Estimates, from a fitted model

Each compound, then its ML-estimated linear thermal expansion coefficient [10⁻⁶ K⁻¹]
HfTiSnC, 8.6
Na1.1K0.9MoO4, 28.0
TeSb, 17.2
YO3.54B2.36 (Pm-3m), 8.0
Li2Ni2TeS6, 16.7
CaCu3Ti3.6Fe0.4O12, 9.4
Ce3Al2Ga2 (Immm), 13.4
Fe1.98Ir0.02N0.636C0.204, 16.1
GaCoO3 (Pna2_1), 8.5
ordered Cs1.5Rb0.5WSe4, 31.6
Sb2Ru3Pb3S6O27, 11.7
Ag0.79Sb0.21, 22.8
Ga1.49Fe0.51O3, 8.3
SiBi6S11, 14.5
CaTl2SnN2O9, 22.1
ScCoB5O10, 6.3
ordered Cs0.5K0.5SO2F, 34.6
V5GeB2 (I4/mcm), 8.7
La2Sb3 (Ia-3), 13.8
K5ReBr9, 34.7
Yb2CoGe2Cu4Se10, 10.7
Li4(OH)3I, 22.7
Fe0.43Mg0.57Sb2S4, 14.1
In2CsS, 24.7